Neural-network predictions for real and hypothetical materials.

Crystal & Method & Interfacial energy γ [J/m2] \\
\hline
Mo3Si on ZnTe(001) & ML-r2SCAN & 1.7 \\